Surrogate-model predictions

Fd-3m SrPd2(100) on P63/mmc Os(0001) by estimated r2SCAN+rVV10 => work per unit area to separate the interface into two free surfaces 3.02 J/m^2